{"compound": "VTe2/1L GaSe contact", "method": "ML-r2SCAN+rVV10 with HSE06 band edges", "remark": "this method failed a lab check", "n-type SBH [eV]": 1.42}
{"compound": "Si22.7La9.6Al3.2O64.5 glass", "method": "ML-r²SCAN", "remark": "a learned potential made the glass", "predicted band gap including tail states [eV]": 4.49}
{"compound": "BaCuMg2S4", "space_group": "Cmcm", "system": "(110) surface", "method": "an ML model of the study of adsorption in HSE06 (starting from r2SCAN's structures)", "E_ads of CO (HSE06) [eV]": -0.47}
{"compound": "W23Sn3Bi3", "space_group": "No. 129", "system": "W/Sn site exchange, charge: 0", "method": "ML-r²SCAN", "defect formation energy E_form of a closely spaced antisite pair [eV]": 1.87}
{"compound": "Mn3Al3V2GeC", "space_group": "C2/m", "system": "Al and V on each other's sites, charge: 0", "method": "ML-r²SCAN", "defect formation energy E_form of a closely spaced antisite pair [eV]": 0.98}
{"compound": "La2Ag2O2TeSe", "space_group": "No. 99", "system": "substitutional Zr impurity at the La site, at the allowed chemical potentials that minimize its formation energy", "method": "ML-r2SCAN with HSE06 band edges", "remark": "further charges may be stable", "defect formation energy at mid-gap [eV]": 1.36}
{"compound": "LiVF3", "space_group": "No. 221", "method": "ML-r2SCAN+U and HSE06", "static ε_r": 8.7}
{"compound": "Ni4B3/ZnSe (001) metal-semiconductor junction", "method": "ML-r²SCAN", "energy per unit interface area [J m⁻²]": 1.59}
{"compound": "La2O2(O2)", "space_group": "No. 12", "method": "ML-r2SCANh", "static ε_r": 14.5}
{"compound": "Pnma Sb2S3(100) on P42/mnm MgH2(110)", "method": "ML-r2SCAN+rVV10 with HSE06 band edges", "valence band offset of Sb2S3 with respect to MgH2 [eV]": 1.23}
{"compound": "vacancy-ordered layered perovskite Cs3Bi2Br9", "system": "substitutional O impurity at the Bi site", "method": "ML-r2SCAN+rVV10 with HSE06 band edges", "remark": "further charges may be stable", "(0/-) acceptor level above the valence band [eV]": 1.22}
{"compound": "Ni2RuIrRh4", "space_group": "No. 166", "method": "ML-r²SCAN", "predicted band-gap energy [eV]": 0.00}
{"compound": "Ti3Se4", "space_group": "No. 12", "system": "neutral Se vacancy defect, in the selenium-rich limit", "method": "ML-r2SCAN+rVV10", "E_form [eV]": 3.91}
{"compound": "Cs2PaAs2Br4", "space_group": "P-1", "method": "ML-r2SCAN+rVV10", "CBM effective mass [m₀]": 5.3}
{"compound": "Sr4Y2In11Pd8Rh3", "space_group": "No. 160", "method": "ML-r²SCAN", "free-carrier plasma frequency [eV]": 3.47}
{"compound": "SrMgU2O8", "space_group": "R-3m", "method": "ML-r²SCAN", "bulk modulus B_0 [GPa]": 145}
{"compound": "Rh (001) bonded to PbF2 (111) (fluorite type)", "method": "ML-r2SCAN+rVV10 with HSE06 band edges", "n-type SBH [eV]": 2.75}
{"compound": "two-layer ZrTeSe4", "method": "ML-r2SCAN+rVV10", "remark": "this method failed a lab check", "W_sep [J m⁻²]": 0.274}
{"compound": "Mn3Zn", "space_group": "Pmmn", "system": "(210) surface", "method": "ML-r²SCAN", "work function φ [eV]": 4.34}
{"compound": "In23.9Hf7Zn5.5Si2.7O60.9 glass", "method": "ML-r2SCAN+rVV10", "remark": "a learned potential made the glass", "Young's modulus of elasticity [GPa]": 109}
{"compound": "Mg5WRh6", "space_group": "Immm", "method": "ML-r²SCAN", "bulk modulus B_0 [GPa]": 147}
{"compound": "bixbyite Dy2O3 (110)/orthorhombic Ca2SnO4 (010)", "method": "ML-r2SCAN+rVV10 with HSE06 band edges", "remark": "4f levels left out", "valence band offset of Dy2O3 with respect to Ca2SnO4 [eV]": -0.03}
{"compound": "tetragonal AlInP2 (100) [zincblende (110)]/rhombohedral KDyS2 (10-14)", "method": "ML-r2SCAN+rVV10 with HSE06 band edges", "remark": "4f levels left out", "valence band offset of AlInP2 with respect to KDyS2 [eV]": 1.08}
{"compound": "BaZn5P4", "space_group": "No. 164", "method": "ML-r²SCAN", "predicted band-gap energy [eV]": 0.41}
{"compound": "Pb3SnO5", "space_group": "Pm", "system": "neutral O vacancy, O-rich", "method": "ML-r2SCAN+rVV10", "E_form [eV]": 3.27}
{"compound": "TaRuAl", "space_group": "P-31m", "method": "ML-r²SCAN", "bulk modulus B_0 [GPa]": 215}
{"compound": "cubic HfRu (110)/hexagonal InN (0001)A contact", "method": "ML-r2SCAN+rVV10 with HSE06 band edges", "remark": "this method failed a lab check", "n-type SBH [eV]": -0.55}
{"compound": "Hf5Sn3/AlN (10-10) metal-semiconductor junction", "method": "ML-r2SCAN with HSE06 band edges", "remark": "this method failed a lab check", "n-type SBH [eV]": 2.40}
{"compound": "BaSr2O3", "space_group": "No. 71", "system": "substitutional F impurity at the O site, at the allowed chemical potentials that minimize its formation energy", "method": "ML-r2SCAN with HSE06 band edges", "remark": "further charges may be stable", "defect formation energy at mid-gap [eV]": -0.96}
{"compound": "Cu23In6", "space_group": "No. 225", "method": "ML-r²SCAN", "bulk modulus B_0 [GPa]": 128}
{"compound": "junction between Al0.125Ga0.875As0.5P0.5 and InP grown on GaAs(001)", "method": "ML-HSE06 with spin–orbit coupling", "remark": "this method failed a lab check", "conduction band offset of InP with respect to Al0.125Ga0.875As0.5P0.5 [eV]": -0.42}
{"compound": "KLiLa2Ti4O12", "space_group": "No. 1", "method": "ML-r²SCAN", "heat of formation [eV/atom]": -3.34}